Estimates, from a fitted model

GaAs0.33P0.67's room-temperature ML-estimated highest phonon frequency is 370 cm⁻¹.